Estimated by a model fitted to DFT

Q: What does surrogate r2SCAN+rVV10 give for cubic LiBr (100)/cubic Cs2TeBr6 (111)?
A: The work of separation is 0.2 J/m².